Machine-learning estimates, not calculations

Compound & Theory & Remark & Work of separation [J/m2] \\
\hline
cubic TbTe(100) with a tetragonal Ta2Ni(211) overlayer & ML-r2SCAN+rVV10 & - & 2.21 \\
P63/mmc Zr(10-10) on Fd-3m YIr2(110) & ML-r2SCAN+rVV10 & - & 4.67 \\
trigonal Ba5Nb4O15(0001) with a cubic ScPd3(111) overlayer & ML-r2SCAN+rVV10 & this method failed a lab check: work of separation & 1.33 \\
P6/mmm LaGa2(10-12) on Pm-3m Na3OCl(100) & ML-r2SCAN+rVV10 & this method failed a lab check: work of separation & 1.68 \\
orthorhombic FeAl3Si2(110) with a cubic Pt(111) overlayer & ML-r2SCAN+rVV10 & - & 4.56 \\
orthorhombic SrH2(100) with a monoclinic Ta6S(001) overlayer & ML-r2SCAN+rVV10 & this method failed a lab check: work of separation & 1.68 \\
Pnnm CuSe2(010) on R-3m NaInSe2(10-11) & ML-r2SCAN+rVV10 & this method failed a lab check: work of separation & 0.28 \\
tetragonal La2BiO2(101) with a cubic TiRe(110) overlayer & ML-r2SCAN+rVV10 & - & 2.14 \\
monoclinic Ba2ZnO3(001) with a tetragonal CoSn2(110) overlayer & ML-r2SCAN+rVV10 & this method failed a lab check: work of separation & 0.96 \\
InSe(0001) [P-6m2] with a hexagonal Pd2Ge(10-10) overlayer & ML-r2SCAN+rVV10 & this method failed a lab check: work of separation & 0.77 \\
rhombohedral As(0001) with a cubic HfRu(110) overlayer & ML-r2SCAN+rVV10 & - & 2.16 \\
tetragonal CuGaSe2(101) with a cubic K2Pt(111) overlayer & ML-r2SCAN+rVV10 & - & 0.52 \\
Imm2 Cu2GeTe3(010) on Fm-3m SrF2(110) & ML-r2SCAN+rVV10 & this method failed a lab check: work of separation & 0.43 \\
Ca(111) in contact with A-type sesquioxide-structured La2O3(0001) & ML-r2SCAN+rVV10 & this method failed a lab check: a work of adhesion's change between two substrates & 1.14 \\
I4/m Ti5Se4(100) on P42/mnm MnF2(110) & ML-r2SCAN+rVV10 & this method failed a lab check: work of separation & 0.74 \\
Y(0001) in contact with spinel-structured MgGa2O4(001) & ML-r2SCAN+rVV10 & this method failed a lab check: a work of adhesion's change between two substrates & 2.06 \\